{"compound": "MnGe2O6", "space_group": "P4_2/mnm, no. 136", "method": "ML-r2SCAN+U", "remark": "without LO-TO splitting", "highest-frequency Γ mode without LO–TO splitting [1/cm]": 843}